Estimated by a model fitted to DFT

Crystal; Space group; System; Method; Remark; Result
bulk 2H-MoS2; -; single Mg atom replacing Mo adjacent to Re occupying one Mo site; estimated HSE06; -; binding energy (positive if they attract) (between neutral defects) 1.4 eV
zinc-blende GaSb; F-43m; substitutional K on the Ga site paired with one K atom in place of a host Ga atom at nearest-neighbour distance; surrogate HSE06; shallow levels aren't counted; location of ε(-1/-2) above the valence band edge 0.43 eV
3C-SiC; F-43m; C on Si's site next to Sr on Si's site; surrogate HSE06; -; binding energy (positive if they attract) (C_Si(0) + Sr_Si(-1) → C_Si–Sr_Si(-1)) 1.15 eV
wurtzite AlN; -; Co atom at an interstitial site beside O in place of one N atom; surrogate HSE06; shallow levels aren't counted; transition level above valence band (+2/+1) 3.55 eV